{"formula": "SmUCu12AgP6O32", "sg": "Pbca, no. 61", "xc": "ML-HSE06", "remark": "4f levels left out", "predicted electronic band gap [eV]": 2.8}
{"formula": "Si9H6F3NOS", "sg": "P2_1, no. 4", "xc": "ML-HSE06", "predicted electronic band gap [eV]": 3.1}
{"formula": "KGaSe5S21", "sg": "I4/mcm, no. 140", "xc": "ML-HSE06", "predicted electronic band gap [eV]": 2.6}
{"formula": "Cs3LiMgGaAs3", "sg": "Aem2, no. 39", "xc": "ML-HSE06+D3", "predicted electronic band gap [eV]": 1.5}
{"formula": "Rb14La7ZrSc7Te28Se4", "sg": "P3m1, no. 156", "xc": "ML-HSE06", "predicted electronic band gap [eV]": 1.1}
{"formula": "Cd3Ga2SnSe4S4", "sg": "P-4", "xc": "ML-HSE06", "predicted electronic band gap [eV]": 2.1}
{"formula": "Cs2GaTcAg2Cl11", "sg": "P-4, no. 81", "xc": "ML-HSE06", "predicted electronic band gap [eV]": 2.6}
{"formula": "Rb2GeAs2", "sg": "Cm, no. 8", "xc": "ML-HSE06", "predicted electronic band gap [eV]": 1.4}
{"formula": "Mg(NH2SO3)2·4H2O", "sg": "C2/c, no. 15", "xc": "ML-HSE06", "predicted electronic band gap [eV]": 7.6}
{"formula": "P15H", "sg": "P-1", "xc": "ML-DD-r2SCANH", "predicted electronic band gap [eV]": 2.2}
{"formula": "AgSbTeSe", "sg": "P4/mmm, no. 123", "xc": "ML-HSE06", "predicted electronic band gap [eV]": 0.0}
{"formula": "ErAuSn", "sg": "F-43m", "xc": "ML-HSE06", "remark": "4f levels left out", "predicted electronic band gap [eV]": 0.1}
{"formula": "C4O2N10", "sg": "P212121", "xc": "ML-DD-r2SCANH with spin-orbit coupling", "predicted electronic band gap [eV]": 5.3}
{"formula": "SrTiPbF8", "sg": "I2_12_12_1, no. 24", "xc": "ML-HSE06", "predicted electronic band gap [eV]": 5.4}
{"formula": "Tl7InRu8I48", "sg": "P4/mbm, no. 127", "xc": "ML-HSE06", "predicted electronic band gap [eV]": 0.7}
{"formula": "CuCdBr4", "sg": "Pbam, no. 55", "xc": "ML-HSE06", "predicted electronic band gap [eV]": 2.2}
{"formula": "Nd2O2(O2)", "sg": "C2/m", "xc": "ML-evGW0", "remark": "4f levels left out", "predicted electronic band gap [eV]": 6.4}
{"formula": "C5H13NO", "sg": "P21/c", "xc": "ML-HSE06", "predicted electronic band gap [eV]": 6.9}
{"formula": "Ni2VO5", "sg": "Pna2_1, no. 33", "xc": "ML-HSE06", "predicted electronic band gap [eV]": 1.6}
{"formula": "CsNa23Y7F45", "sg": "P21/c", "xc": "ML-HSE06", "predicted electronic band gap [eV]": 8.4}
{"formula": "Ti7Ge(P2O7)8", "sg": "P-1, no. 2", "xc": "ML-PBE0", "predicted electronic band gap [eV]": 5.3}
{"formula": "KBO2", "sg": "R-3c, no. 167", "xc": "ML-HSE06", "predicted electronic band gap [eV]": 5.8}
{"formula": "Be6Sb8AlSi6B3N24", "sg": "P1", "xc": "ML-HSE06", "predicted electronic band gap [eV]": 1.5}
{"formula": "RbLi2Y3Se3S3", "sg": "C2/m, no. 12", "xc": "ML-HSE06", "predicted electronic band gap [eV]": 2.8}